Estimates for ideal, clean interfaces

cubic NaBr(110)/cubic CdTe(110) interface; ML-estimated r²SCAN+rVV10; work of interfacial separation 0.2 J/m2